Surrogate-model predictions

## P21/m Pt6Si5(001) on R-3m RbErO2(0001)
estimated r2SCAN+rVV10 results
remark: this method failed a lab check: work of separation
work of separation W$_{sep}$: 0.7 J/m²